Compound  Theory  Remark  Φ<sub>Bn</sub> [eV]
AlGaN<sub>2</sub> (0001)–dihafnium silicide interface  ML-r²SCAN with HSE06 band edges  this method failed a lab check  0.78
β-Ga<sub>2</sub>O<sub>3</sub> (001)–NbNi<sub>3</sub> interface  ML-r²SCAN with HSE06 band edges  this method failed a lab check  0.36
F-terminated diamond (001)–Mo<sub>3</sub>Ga interface  ML-r²SCAN with HSE06 band edges  this method failed a lab check  1.03
AlGaSb<sub>2</sub> (001)–niobium monoxide interface  ML-r²SCAN with HSE06 band edges  this method failed a lab check  0.66